Neural-network predictions for possibly hypothetical materials.

Formula  Symmetry  System  Functional  Remark  Result
AgCuHgSe4Si  #82  Mg substitutional on Cu (MgCu), at the allowed chemical potentials that minimize its formation energy  ML-r2SCAN with HSE06 band edges  further charges may be stable  formation energy for EF in the middle of the band gap 0.2 eV
CdTe4Zn3  #215  Zn self-interstitial (Zn_i), at the allowed chemical potentials that minimize its formation energy  ML-r2SCAN with HSE06 band edges  further charges may be stable  formation energy for EF in the middle of the band gap 2.0 eV
Cu2GeSTe3Zn  #8  Al substitutional on Ge (AlGe), at the allowed chemical potentials that minimize its formation energy  ML-r2SCAN+rVV10 with HSE06 band edges  further charges may be stable  formation energy for EF in the middle of the band gap 0.5 eV
O8SnZr3  #1  Al substitutional on Zr (AlZr), at the allowed chemical potentials that minimize its formation energy  ML-r2SCAN with HSE06 band edges  further charges may be stable  formation energy for EF in the middle of the band gap 1.1 eV
CaGe2O3  #62  O vacancy (VO), at the allowed chemical potentials that minimize its formation energy  ML-r2SCAN with HSE06 band edges  further charges may be stable  formation energy for EF in the middle of the band gap 1.6 eV
Bi2MgS4  #166  O substitutional on Bi (OBi), at the allowed chemical potentials that minimize its formation energy  ML-r2SCAN+rVV10 with HSE06 band edges  further charges may be stable  formation energy for EF in the middle of the band gap 2.0 eV
O6Se2Ti  #14  Cl substitutional on O (ClO), at the allowed chemical potentials that minimize its formation energy  ML-r2SCAN with HSE06 band edges  further charges may be stable  formation energy for EF in the middle of the band gap 1.1 eV
Bi2Se2Te  #166  N substitutional on Te (NTe), at the allowed chemical potentials that minimize its formation energy  ML-r2SCAN+rVV10 with HSE06 band edges  further charges may be stable  formation energy for EF in the middle of the band gap 3.2 eV
BaO16Ta6  #38  Mn substitutional on Ta (MnTa)  an ML model of the study of a defect (r2SCAN, against HSE06's band edges)  further charges may be stable  ΔHf of the defect at EF = E_VBM + Eg/2 in its most favorable growth limit 0.5 eV
double perovskite Ba2InO6Sb  -  H interstitial (H_i), at the allowed chemical potentials that minimize its formation energy  ML-r2SCAN with HSE06 band edges  further charges may be stable  formation energy for EF in the middle of the band gap 0.0 eV
B2Be3C3N8  #7  F interstitial (F_i)  an ML model of the study of a defect (r2SCAN, against HSE06's band edges)  further charges may be stable  ΔHf of the defect at EF = E_VBM + Eg/2 in its most favorable growth limit 5.5 eV
Al7O72SbV24  #2  vanadium vacancy (Vac_V), at the allowed chemical potentials that minimize its formation energy  ML-r2SCAN with HSE06 band edges  further charges may be stable  formation energy for EF in the middle of the band gap 4.7 eV
Cd2CuGaSe4  #121  Cd antisite on the Ga site (CdGa), at the allowed chemical potentials that minimize its formation energy  ML-r2SCAN with HSE06 band edges  further charges may be stable  formation energy for EF in the middle of the band gap 0.4 eV
MgMoO4 (magnesium molybdate)  #13  Cl substitutional on O (ClO), at the allowed chemical potentials that minimize its formation energy  ML-r2SCAN with HSE06 band edges  further charges may be stable  formation energy for EF in the middle of the band gap 0.8 eV
AlCoLaO6Y  #4  Al vacancy (VAl), at the allowed chemical potentials that minimize its formation energy  ML-r2SCAN with HSE06 band edges  further charges may be stable  formation energy for EF in the middle of the band gap 2.5 eV
Al3GaSb4  #215  Rh substitutional on Ga (RhGa), at the allowed chemical potentials that minimize its formation energy  ML-r2SCAN+rVV10 with HSE06 band edges  further charges may be stable  formation energy for EF in the middle of the band gap 2.6 eV